formula & symmetry & method & hole-band spin splitting [meV] \\
\hline
monoclinic Cl6CsRb3Tl2 & C2/m & ML-r2SCAN + SOC & 0.0 \\
monoclinic AuBrF6 & P2_1 & ML-r2SCAN + SOC & 27.0 \\
tetragonal Ge2LaO8Pa & I-4m2 & ML-r2SCAN + SOC & 0.6 \\
monoclinic Ca2K3PaSe6 & C2/m & ML-r2SCAN + SOC & 0.0 \\
tetragonal AcSe2TeY & P4/nmm & ML-r2SCAN + SOC & 0.0 \\
KLu(SO3)2 & Cm & ML-r2SCAN + SOC & 0.3 \\
triclinic C6H14Br4O6Ge & P-1 & ML-r2SCAN + SOC & 0.0 \\
rhombohedral InS6ScSm2 & R3 & ML-r2SCAN + SOC & 1.2 \\
triclinic C6Li11N7O4 & P-1 & ML-r2SCAN + SOC & 0.0 \\
monoclinic SnTe4Y2 & C2/m & ML-r2SCAN + SOC & 0.0 \\
rhombohedral F3MoNa3O3 & R3 & ML-r2SCAN + SOC & 1.0 \\
orthorhombic As7KRb7Zr & P2_12_12_1 & ML-r2SCAN + SOC & 3.9 \\
Nb10Te14As10S21 & R3 & ML-r2SCAN + SOC & 14.2 \\
S13H21ClO4 & P2/c & ML-r2SCAN + SOC & 0.0 \\
monoclinic Dy2H2O7PRb & P2_1/m & ML-r2SCAN + SOC & 0.0 \\
orthorhombic C2H2Cl2N2MgO2 & P2_12_12_1 & ML-r2SCAN + SOC & 0.1 \\